Estimated by a model fitted to DFT

Formula	Theory	Remark	Result
chalcopyrite CaGeN2(110) on trigonal CaSb2O6(10-12)	ML-estimated r2SCAN+rVV10	-	work per unit area to separate the interface into two free surfaces 1.67 J/m2
monoclinic HgCdO2(11-1) on tetragonal KrF2(101)	ML-estimated r2SCAN+rVV10	-	work per unit area to separate the interface into two free surfaces 0.47 J/m2
cubic NbC(100) on cubic TiN(100)	ML-estimated r2SCAN+rVV10	-	work per unit area to separate the interface into two free surfaces 1.27 J/m2
Pnnm FeAs2(010) on R-3m B(10-11)	ML-estimated r2SCAN+rVV10	-	work per unit area to separate the interface into two free surfaces 2.6 J/m2
Be(0001) on Y2SiO5(001) (X2 oxyorthosilicate structure)	ML-estimated r2SCAN+rVV10	this method failed a lab check: a work of adhesion's change between two substrates	reversible work per unit area to separate the interface into two free surfaces 1.09 J/m2
cubic MgAg(110) on cubic CdTe(111)B	ML-estimated r2SCAN+rVV10	this method failed a lab check: work of separation	work per unit area to separate the interface into two free surfaces 0.83 J/m2
P4/mmm MnPt(101) on P4/mbm Nb3Si2(111)	ML-estimated r2SCAN+rVV10	-	work per unit area to separate the interface into two free surfaces 3.61 J/m2
P-43m Cu3TaSe4(100) on I4/mmm Ba2ZrS4(001)	ML-estimated r2SCAN+rVV10	-	work per unit area to separate the interface into two free surfaces 0.74 J/m2
rhombohedral ScAlCO(01-12) on rock-salt CdO(100)	ML-estimated r2SCAN+rVV10	-	work per unit area to separate the interface into two free surfaces 1.99 J/m2
Be(0001) on NiGe(111) (MnP structure)	ML-estimated r2SCAN+rVV10	this method has passed no lab check, and failed one on pairs that react	reversible work per unit area to separate the interface into two free surfaces 2.3 J/m2
CoAl(110) on LiF(001) (rock salt structure)	ML-estimated r2SCAN+rVV10	this method failed a lab check: a work of adhesion's change between two substrates	reversible work per unit area to separate the interface into two free surfaces 0.34 J/m2
orthorhombic NbB(001) on L12 Ni3Si(111)	ML-estimated r2SCAN+rVV10	-	work per unit area to separate the interface into two free surfaces 4.39 J/m2
Fm-3m Rh(100) on P63/mcm Hf5Ge3(10-10)	ML-estimated r2SCAN+rVV10	-	work per unit area to separate the interface into two free surfaces 5.73 J/m2
orthorhombic Hf3AlN(001) on fcc Ag(111)	ML-estimated r2SCAN+rVV10	-	work per unit area to separate the interface into two free surfaces 2.46 J/m2
pyrochlore Bi2Ir2O7(100) on rhombohedral BaTiF6(10-10)	ML-estimated r2SCAN+rVV10	this method failed a lab check: work of separation	work per unit area to separate the interface into two free surfaces 0.47 J/m2
RuO2(110) with a Hf(0001) overlayer	ML-estimated r2SCAN+rVV10	this method has passed no lab check, and failed one on pairs that react	reversible work per unit area to separate the interface into two free surfaces 5.72 J/m2
orthorhombic Ta3N5(001) on cubic CdF2(111)	ML-estimated r2SCAN+rVV10	-	work per unit area to separate the interface into two free surfaces 1.2 J/m2
tetragonal Mn3Ga(001) on tetragonal HfH2(112)	ML-estimated r2SCAN+rVV10	-	work per unit area to separate the interface into two free surfaces 2.79 J/m2
orthorhombic NiGe(001) on hexagonal Zr(0001)	ML-estimated r2SCAN+rVV10	-	work per unit area to separate the interface into two free surfaces 4.17 J/m2
I41/amd YVO4(100) on Cmcm CaSO4(001)	ML-estimated r2SCAN+rVV10	-	work per unit area to separate the interface into two free surfaces 0.52 J/m2
P63/mmc Hf(0001) on P4/mbm Mo3B2(100)	ML-estimated r2SCAN+rVV10	-	work per unit area to separate the interface into two free surfaces 4.97 J/m2
fcc Pb(100) on hexagonal TaSi2(10-10)	ML-estimated r2SCAN+rVV10	-	work per unit area to separate the interface into two free surfaces 1.77 J/m2
monoclinic TiO(001) on CsCl-type LiTl(111)	ML-estimated r2SCAN+rVV10	-	work per unit area to separate the interface into two free surfaces 1.61 J/m2
tetragonal Sr4P2O(001) on cubic SrS(100)	ML-estimated r2SCAN+rVV10	-	work per unit area to separate the interface into two free surfaces 0.51 J/m2